crystal & space group & theory & G-modulus [GPa] \\
\hline
La3RuTe & Pnma & ML-DFT-r2SCAN & 21 \\